Machine-learning estimates, not calculations

According to estimated r²SCAN+rVV10, Pnnm CrB4(001) on P21/c Pd7Se2(100) has a work of separation of 3.48 J/m².
At the estimated r²SCAN+rVV10 level, the orthorhombic ruthenium diantimonide (101)/P-AuBr(001) interface shows a work of separation of 0.37 J/m².
According to estimated r²SCAN+rVV10, the fcc rhodium(100)/rhombohedral NaTlO2(10-14) interface (remark: this method failed a lab check: work of separation) has a work of separation of 1.92 J/m².
According to estimated r²SCAN+rVV10, the cubic dysprosium dihydride (110)/fcc platinum(100) interface has a work of separation of 3.63 J/m².
At the estimated r²SCAN+rVV10 level, the cubic sodium fluoride (100)/chalcopyrite zinc tin antimonide (100) interface shows a work of separation of 0.19 J/m².
According to estimated r²SCAN+rVV10, the tetragonal titanium trialuminide (101)/tetragonal zinc fluoride (100) interface (remark: this method failed a lab check: work of separation) has a work of separation of 2.17 J/m².
At the estimated r²SCAN+rVV10 level, titanium nitride (001) on Y-terminated yttrium diboride (0001) (remark: this method has passed no lab check, and failed one on pairs that react) shows a work of separation of 1.74 J/m².
At the estimated r²SCAN+rVV10 level, Cmcm ScGe2(021) on P63/mmc Mg(0001) shows a work of separation of 1.71 J/m².